Rough figures, taken from calculations and perturbed at random.

Next is P migration by the interstitial mechanism in Si2N2O (Cmc21, orthorhombic, charge -1), where approximate r2SCAN puts the migration barrier (along [0 0 1]) at 1.59 eV.
In the case of interstitial N diffusion in wurtzite zinc monoxide (P63mc, charge state +1, unpaired electrons: 2), the migration barrier (in all three dimensions) from approximate r2SCAN is 2.9 eV.
In the case of interstitial Hf diffusion in zincblende aluminium arsenide (F-43m, charge state +1, unpaired electrons: 3) (remark: If the spin changes on the way, to 1 unpaired electrons, the barrier in r2SCAN could be as low as 1.39 eV), the migration barrier (in all three dimensions) from approximate HSE06 is about 1.48 eV.
Within the approximate r2SCAN approximation, the migration barrier (in all three dimensions) for interstitial P diffusion in rocksalt magnesium monoxide (Fm-3m, charge state -1) takes the value about 1.48 eV.
The value we adopt for the approximate r2SCAN migration barrier (in all three dimensions) of N migration by the interstitial mechanism in GaSb (F-43m, zinc-blende, charge 0, unpaired electrons: 1) (remark: The search reached its limit of time before it had tried every likely hop, so a lower path is likelier than usual; The final single points moved r2SCAN's barrier by +0.23 eV, so it depends on the k-points, or on which electronic state a run finds) is 0.9 eV.
Q: What is the approximate HSE06 migration barrier (in all three dimensions) for migration of the P_As–V_As pair in zincblende aluminium arsenide (F-43m, charge state -1)? A: 1.84 eV.
For a system consisting of interstitial B diffusion in β-gallium sesquioxide (C2/m, charge state +3), the approximate HSE06 migration barrier (along [0 1 0]) is 1.10 eV.
Approximate r2SCAN puts the migration barrier (in all three dimensions) for migration of the Y_Al–V_Al pair in corundum aluminum(III) oxide (R-3c, charge state -3) at about 2.31 eV.
